The following values are all machine-learning estimates of the named functional's results, rather than calculations or measurements. Some random noise has been added.

For one Nb atom in place of a host W atom directly beside an extra Zn atom between lattice sites in bulk 2H-WS2, the ML-predicted HSE06 neutral binding energy (referenced to the two isolated neutral defects, positive if pairing is favoured) is about 1.95 eV.
The predicted dopant segregation energy for one Na atom in an interstitial position at the La (fcc)/Si(110) interface (remark: an idealized interface), using ML-predicted r2SCAN, is -0.7 eV.
Checked the ML-predicted r2SCAN film-substrate work of separation (including relaxation, with the impurity remaining on the surface where it is more stable) for the interface between Ca(111) and C-ended tungsten carbide-type WC(0001) containing 6.3 B atoms per square nanometre (remark: not checked against measurements) and got 3.3 J/m2.
The dopant segregation energy (best interface site relative to the semiconductor interior, negative if the interface is preferred) obtained with ML-predicted r2SCAN for Be at a site normally held by Si at the PdGa5 (relaxed from COD 1522867)/Si(110) interface (remark: an idealized interface) is -1.4 eV.
The ML-predicted HSE06 functional places the binding energy (neutral pair relative to its separate neutral parts, positive if bound) for an extra F atom between lattice sites adjacent to Fe on the Be sublattice in BeO at about 7.5 eV.
ML-predicted HSE06 predicts the neutral-pair binding energy (positive when the pair is more stable than its separate neutral parts) for the first-neighbour pair formed by a substitutional Al atom and an extra Ru atom between lattice sites in Ge (Fd-3m) to be 1.24 eV.
